1. monoclinic AgAu$_{2}$GeS$_{4}$ in C2, no. 5: ML-r²SCAN+rVV10 cohesive energy 3.56 eV/atom
2. ZnGaF5 in C2/c: ML-r²SCAN with spin–orbit coupling valence spin splitting coefficient α 0.0000 eV Å
3. monoclinic Hf$_{3}$Ti$_{3}$Ge$_{2}$O$_{16}$ in P2/c, no. 13: ML-r²SCAN+rVV10 Young's modulus 229 GPa
4. tetragonal Zr$_{3}$AcO in P$\bar{4}$m2, no. 115: ML-DFT-r2SCAN absorption of a small sphere in water (700 to 1350 nm) 4.70 μm²/μm³
5. orthorhombic La$_{3}$Hf$_{3}$V$_{4}$Ga$_{3}$O$_{24}$ in Pmn2$_{1}$, no. 31: ML-DFT-r2SCAN predicted least direct gap 0.72 eV
6. hexagonal Pr$_{6}$Sc$_{9}$SiRu$_{8}$Pt$_{8}$ in P$\bar{6}$m2, no. 187: ML-DFT-r2SCAN density 9.7 g/cm³
7. orthorhombic ZnSbF$_{7}$ in Imma, no. 74: ML-DFT-r2SCAN strongest infrared line 611 cm-1
8. Cu6ZnAl in Fmm2: ML-DFT-r2SCAN resistivity times mean free path along best axis 7.3 ×10⁻¹⁶ Ω m²